Estimates from a network trained on simulations for materials that may not exist.

## PrMg2(111) on HgCdO2(100)
ML-r2SCAN+rVV10 results
remark: this method failed a lab check
work of interfacial separation: 4.19 J/m²

## LaN(100) on CuGaSe2(101)
ML-r2SCAN+rVV10 results
remark: this method failed a lab check
work of interfacial separation: 0.88 J/m²

## Zn2V2O7(021) on SbOCl(001) (P4/nmm)
ML-r2SCAN+rVV10 results
remark: this method failed a lab check
work of interfacial separation: 0.27 J/m²

## GeAsSe(001) on Zr5Ge3(10-10)
ML-r2SCAN+rVV10 results
remark: this method failed a lab check
work of interfacial separation: 2.70 J/m²

## MoB(001) on Cu2ZnSiS4(110)
ML-r2SCAN+rVV10 results
remark: this method failed a lab check
work of interfacial separation: 1.12 J/m²

## YCuO2(10-10) on PbTi3O7(001)
ML-r2SCAN+rVV10 results
remark: this method failed a lab check
work of interfacial separation: 1.26 J/m²

## Ca(111) on YNiSb(110), fit 2
ML-r2SCAN+rVV10 results
remark: this method failed a lab check
work of interfacial separation: 1.57 J/m²

## LaSF(001) on cubic ZnS(110)
ML-r2SCAN+rVV10 results
remark: this method failed a lab check
work of interfacial separation: 0.50 J/m²

## Bi2O2Se(101) on BAs(111)B, fit 2
ML-r2SCAN+rVV10 results
remark: this method failed a lab check
work of interfacial separation: 1.25 J/m²

## TlBiS2(10-14) on CuInS2(110)
ML-r2SCAN+rVV10 results
remark: this method failed a lab check
work of interfacial separation: 0.69 J/m²

## SiC(110) (F-43m) on InN(10-10)
ML-r2SCAN+rVV10 results
remark: this method failed a lab check
work of interfacial separation: 2.48 J/m²

## AlB2-type YSi2(10-11) on YScO3(001)
ML-r2SCAN+rVV10 results
remark: this method failed a lab check
work of interfacial separation: 1.39 J/m²